Estimated by a model fitted to DFT

1. polar orthorhombic HfO2, N on O's site next to a vacancy of Hf: ML-predicted HSE06 reaction energy gain for N_O(+1) + v_Hf(-1) → N_O–v_Hf(0) 4.27 eV